crystal; symmetry; case; theory; frequency below which heat is carried (50%) [cm-1]
MnCu2GeP2S2; C2; T/K = 300; ML-DFT (r2SCAN); 41
MgBe8ZnTe10; P3m1; at 300 K; ML-DFT (r2SCAN); 58